Surrogate-model predictions for real and hypothetical materials (not simulated directly)

At the ML-r²SCAN+rVV10 with HSE06 band edges level, the Au(100)/ML WSSe (S side down) junction (remark: this method failed a lab check) shows an n-type barrier height of 0.66 eV.

According to an ML model of the study of adsorption in HSE06 (starting from r²SCAN+rVV10's structures), the (0001) face of TlSbS₂ (thallium antimony sulfide) (R3̄m, rhombohedral) has a CO adsorption energy (HSE06) of -0.02 eV.

At the ML-DFT (r2SCAN) level, amorphous Ga55Ba19Bi13Si13 oxide (remark: a learned potential made the glass) shows a static dielectric constant of 12.0.

According to ML-DFT (r2SCAN), Zr₁₀Ge₆C(21̄1̄2) (P3̄1m, trigonal) has an E_surf of 1.86 J/m².

According to ML-DFT (r2SCAN), TaV₂P₃Ru(100) (P2₁, monoclinic) has an E_surf of 1.75 J/m².

At the ML-r²SCAN+rVV10 level, Ba₈Bi₅Se (I4̄, tetragonal) shows a formation enthalpy of -1.34 eV/atom.

At the ML-DFT (r2SCAN) level, Y₅Zn₉Cu₃Rh₄Au₇ (R3m, rhombohedral) shows a B0 of 118 GPa.

According to ML-r²SCAN+rVV10, Cd₅P₂I₄ (P31m, trigonal) has an estimated energy band gap of 1.61 eV.

At the ML-r²SCAN+rVV10 with HSE06 band edges level, Sr₂TiO₄(001) (I4/mmm) with a Mo₅Si₃(110) (I4/mcm) overlayer (remark: this method failed a lab check) shows an n-type barrier height of 0.00 eV.

According to ML-DFT (r2SCAN), the (211) surface of ZrMo2 (Fd-3m) has a vacuum work function of 3.82 eV.

According to ML-r²SCAN+rVV10 with HSE06 band edges, Al₂O₃(100) (C2/m) with a Li₃NbO₄(110) (I4̄3m) overlayer has a valence band offset Ev(Li₃NbO₄) − Ev(Al₂O₃) of -0.30 eV.

At the ML-DFT (r2SCAN) level, Sr2TaPO6 (Fm-3m) shows an estimated energy band gap of 1.68 eV.